# Learned estimates of DFT results for materials that may not exist

We ran ML-DFT (r2SCAN) on orthorhombic ZrWMo14 [Amm2] and found that its max. plasma freq. is 7.04 eV.